Surrogate-model predictions

## Fm-3m PrH2(111) on I41/amd TbPO4(110)
ML-r²SCAN+rVV10 results
remark: this method failed a lab check: work of separation
W_sep: 1.07 J m-2

## PrMg(110) [Pm-3m] with a Zr(0001) [P63/mmc] overlayer
ML-r²SCAN+rVV10 results
W_sep: 2.29 J m-2

## Mo2C(111) [Pbcn] with a ZrS(001) [P4/nmm] overlayer
ML-r²SCAN+rVV10 results
W_sep: 2.08 J m-2

## Ag(100) [Fm-3m] with a TiTc(100) [Pm-3m] overlayer
ML-r²SCAN+rVV10 results
W_sep: 2.62 J m-2

## Zr2Si(101) [I4/mcm] with an YIr2(100) [Fd-3m] overlayer
ML-r²SCAN+rVV10 results
W_sep: 4.46 J m-2

## P63/mmc Zn(0001) on F-43m GaAs(111)B
ML-r²SCAN+rVV10 results
remark: this method failed a lab check: work of separation
W_sep: 1.28 J m-2

## CaCN2(01-12) [R-3m] with a Bi2Ir2O7(110) [Fd-3m] overlayer
ML-r²SCAN+rVV10 results
remark: this method failed a lab check: work of separation
W_sep: 1.25 J m-2

## CuScS2(11-20) [P3m1] with a BaF2(110) [Fm-3m] overlayer
ML-r²SCAN+rVV10 results
W_sep: 0.94 J m-2